Machine-learning estimates, not calculations

| Formula | Symmetry | System | Functional | Remark | Result |
|---|---|---|---|---|---|
| theta-Al2O3 | - | substitutional arsenic on the aluminum sublattice next to niobium replacing an aluminum atom | ML-estimated HSE06 | - | energy gain upon As_Al(0) + Nb_Al(+1) → As_Al–Nb_Al(+1) 0.45 eV |
| 4H-SiC | - | interstitial hydrogen beside a germanium atom occupying a silicon site | ML-predicted HSE06 | - | charge-conserving binding energy for Ge_Si(0) + H_i(-1) → Ge_Si–H_i(-1) -0.02 eV |
| alpha-Ge | - | C_Ge-Sb_Ge complex | ML-estimated HSE06 | - | binding energy (positive if they attract) (Fermi level at the valence band's top) -0.05 eV |
| Sc2O3 | Ia-3 | interstitial vanadium diffusion, bixbyite, q=+2 | ML-r²SCAN | - | migration barrier 2.26 eV |
| wurtzite AlN | - | nearest-neighbour configuration of a single Sb atom replacing Al and the P-on-N substitution | surrogate HSE06 | - | binding energy (positive if they attract) (P_N(0) + Sb_Al(+2) → P_N–Sb_Al(+2)) 0.54 eV |
| β-Ga2O3 | C2/m | Fe on Ga's site next to I on O's site | ML-predicted HSE06 | shallow levels aren't counted | ε(+1/0) referenced to the valence band edge 3.07 eV |
| HfO2 | - | N atom at an interstitial site in the +3 charge state, polar orthorhombic | ML-estimated r2SCAN | - | migration energy 0.9 eV |
| SiGe, ordered as zinc blende (the real alloy is random) | - | Pd at a site normally held by Si directly beside Al occupying one Ge site | ML-HSE06 | shallow levels aren't counted | transition level below conduction band (0/-1) 0.66 eV |
| hafnon (HfSiO4) | - | Mg in place of one Si atom paired with a W atom occupying a Hf site | estimated HSE06 | shallow levels aren't counted | transition level above valence band (+2/+1) 0.71 eV |
| Hf0.5Zr0.5O2 in hafnia's polar orthorhombic form, with Hf and Zr in alternate (001) planes | - | La_Hf-Lu_Zr pair | ML-predicted HSE06 | - | binding energy (positive if they attract) (La_Hf(-1) + Lu_Zr(-1) → La_Hf–Lu_Zr(-2)) -0.12 eV |
| zircon, ZrSiO4 | - | first-neighbour pair formed by a single Si atom replacing Zr and one K atom in an interstitial position | ML-predicted HSE06 | - | energy gain upon Si_Zr(-2) + K_i(+1) → Si_Zr–K_i(-1) 1.95 eV |
| zinc-blende ZnS | - | interstitial Zr atom in the 0 charge state | ML-predicted r2SCAN | - | activation energy for migration 1.29 eV |
| monoclinic ZrO2 | - | nearest-neighbour configuration of a single Cr interstitial and a single Ca atom replacing Zr | ML-predicted HSE06 | - | binding energy with pair and constituents neutral 5.47 eV |
| zinc-blende AlAs | - | single O interstitial directly beside the P_Al substitutional defect | surrogate HSE06 | - | binding energy of the neutral pair 0.53 eV |
| Y3Al5O12 | - | Ba on interstitial sites [+2], garnet | ML-estimated r2SCAN | - | energy barrier for diffusion (excluding formation) 1.17 eV |
| sinoite (Si2N2O) | - | complex of a Ge_Si substitution and S at an O site | ML-predicted HSE06 | - | binding energy (positive if they attract) (Ge_Si(0) + S_O(0) → Ge_Si–S_O(0)) 0.52 eV |
| MgO | Fm-3m | B_Mg–V_Mg complex in the -1 charge state, rock-salt | ML-estimated HSE06 | - | activation energy for migration 2.14 eV |
| hexagonal BN | - | 1NN complex of a vacancy on the N sublattice with interstitial Li | ML-predicted HSE06 | shallow levels aren't counted | transition level above valence band (0/-1) 5.26 eV |
| wurtzite GaN | - | Nb on Ga's site next to a vacancy of Ga | ML-HSE06 | - | pair binding energy (Nb_Ga(+1) + v_Ga(-2) → Nb_Ga–v_Ga(-1)) 3.14 eV |
| zinc-blende InP | F-43m | S_P-Cr_i complex | surrogate HSE06 | - | binding energy (attraction positive) for S_P(+1) + Cr_i(0) → S_P–Cr_i(+1) 0.13 eV |
| zinc-blende GaAs | - | Nb substituting for Ga next to a vacancy on the As site | ML-estimated HSE06 | shallow levels aren't counted | (+1/0) level measured from the valence band maximum 0.65 eV |
| 2H-WS2 | P63/mmc | complex of the Cu-on-W substitution and a single Cu interstitial at nearest-neighbour separation | estimated HSE06 | shallow levels aren't counted | -1/-2 level below the conduction band minimum 0.57 eV |
| silicon | - | first-neighbour pair formed by a single Cu interstitial and Se substituting for Si | ML-HSE06 | - | stabilization energy of the pair in Se_Si(+1) + Cu_i(+1) → Se_Si–Cu_i(+2) -0.14 eV |
| alpha-quartz SiO2 | - | one C atom in place of a host O atom and a vacancy left by a missing Si atom on neighbouring sites | surrogate HSE06 | shallow levels aren't counted | +2/+1 charge-state transition energy above the VBM 3.52 eV |